These calculated values have been blurred a little, so none is exact.

Using approximate HSE06, we find that the binding energy (positive if they attract) (F_O(0) + Ge_Si(0) → F_O–Ge_Si(0)) for the F-Ge pair (F<sub>O</sub>–Ge<sub>Si</sub>) in quartz (silicon(IV) oxide) (No. 154) (remark: the host may rearrange around F_O(0)) is 1.49 eV.
The entry for C on O's site next to Ca on Al's site in alpha-Al2O3 (R-3c) (remark: C_O–Ca_Al(+5) may not be converged; C_O(+6) may not be converged) records the approximate HSE06 binding energy (positive if they attract) (C_O(+6) + Ca_Al(-1) → C_O–Ca_Al(+5)) as about 4.89 eV.
In the approximate HSE06 description of the Mg-H pair (Mg<sub>Ti</sub>–H<sub>i</sub>) in tetragonal strontium titanium trioxide (remark: sensitive to the host's soft mode; the perfect host can distort, which the reference lacks; the host may rearrange around Mg_Ti–H_i(+1); the host may rearrange around Mg_Ti(0)), the binding energy (positive if they attract) (Fermi level at the host's own trapped hole's level) is about 0.5 eV.
Going by approximate PBE0, the binding energy (positive if they attract) (Hf_Al(+1) + Li_Al(-1) → Hf_Al–Li_Al(0)) for the Hf-Li pair (Hf<sub>Al</sub>–Li<sub>Al</sub>) in wurtzite aluminium nitride should be about 0.81 eV.
Density functional theory with approximate PBE0 puts the binding energy (positive if they attract) (C_O(+2) + Si_Al(+1) → C_O–Si_Al(+3)) for the C-Si pair (C<sub>O</sub>–Si<sub>Al</sub>) in α-aluminum(III) oxide (No. 167) at -0.15 eV.
The binding energy (positive if they attract) (Mg_Hf(-2) + H_i(-1) → Mg_Hf–H_i(-3)) that approximate PBE0 assigns to the Mg-H pair (Mg<sub>Hf</sub>–H<sub>i</sub>) in ferroelectric orthorhombic hafnium(IV) oxide is 0.01 eV.
For the B-vacancy pair (B<sub>Si</sub>–Vac<sub>O</sub>) in sinoite (disilicon dinitride oxide), approximate HSE06 gives the binding energy (positive if they attract) (B_Si(-1) + v_O(0) → B_Si–v_O(-1)) as about 0.1 eV.
Result for the F-F pair (F<sub>i</sub>–F<sub>i</sub>) in alpha-quartz silicon(IV) oxide (No. 154) (remark: F_i can rearrange into a lower defect), approximate HSE06 level, binding energy (positive if they attract) (F_i(-1) + F_i(-1) → F_i–F_i(-2)): -0.57 eV.
The binding energy (positive if they attract) (C_Si(+1) + Hf_Si(0) → C_Si–Hf_Si(+1)) for the C-Hf pair (C<sub>Si</sub>–Hf<sub>Si</sub>) in alpha-quartz silicon(IV) oxide (No. 154) (remark: C_Si–Hf_Si can rearrange into a lower defect), according to approximate r2SCAN, is about 1.13 eV.
The predicted binding energy (positive if they attract) (Nb_Hf(+1) + N_i(+3) → Nb_Hf–N_i(+4)) for the Nb-N pair (Nb<sub>Hf</sub>–N<sub>i</sub>) in monoclinic hafnium(IV) oxide (No. 14) (remark: Nb_Hf–N_i can rearrange into a lower defect; N_i can rearrange into a lower defect), using approximate HSE06, is -0.12 eV.
Within the approximate HSE06 approximation, the binding energy (positive if they attract) (In_Hf(-1) + Ti_Hf(-2) → In_Hf–Ti_Hf(-3)) for In on Hf's site next to Ti on Hf's site in monoclinic HfO2 (P21/c) takes the value -0.1 eV.
For the binding energy (positive if they attract) (F_O(-1) + v_Hf(-4) → F_O–v_Hf(-5)) of the F-vacancy pair (F<sub>O</sub>–Vac<sub>Hf</sub>) in o-hafnium(IV) oxide (No. 29) (remark: F_O–v_Hf(-5) may not be converged; F_O–v_Hf can rearrange into a lower defect; v_Hf(-4) may not be converged; v_Hf can rearrange into a lower defect), approximate PBE0 yields about 0.55 eV.
Here the binding energy (positive if they attract) (Ge_C(0) + C_i(+1) → Ge_C–C_i(+1)) for the Ge-C pair (Ge<sub>C</sub>–C<sub>i</sub>) in cubic diamond (carbon) is given by approximate r2SCAN as about 1.1 eV.
Method: approximate HSE06; property: binding energy (positive if they attract) (Fermi level at the conduction band's bottom); structure: the Al-Al pair (Al<sub>Si</sub>–Al<sub>Si</sub>) in low quartz (silicon(IV) oxide); value: -1.62 eV.
The binding energy (positive if they attract) (v_Si(0) + H_i(+1) → v_Si–H_i(+1)) that approximate PBE0 assigns to a vacancy of Si next to interstitial H in ZrSiO4 (I41/amd) (remark: the host may rearrange around v_Si–H_i(+1); v_Si(0) can rearrange into a lower defect; the host may rearrange around v_Si(0); v_Si can rearrange into a lower defect) is about 1.66 eV.
If approximate PBE0 is used for the Nb-H pair (Nb<sub>Hf</sub>–H<sub>i</sub>) in monoclinic hafnium(IV) oxide, the resulting binding energy (positive if they attract) (Nb_Hf(+1) + H_i(-1) → Nb_Hf–H_i(0)) is 0.76 eV.
Evaluating the binding energy (positive if they attract) (Fermi level at the host's own trapped hole's level) for La on Hf's site next to Y on Zr's site in HfZrO4 (Pc, an ordered alloy) (remark: the host may rearrange around La_Hf–Y_Zr(+2); the host may rearrange around La_Hf(+2); the host may rearrange around Y_Zr(+1)) with approximate HSE06 gives 0.47 eV.
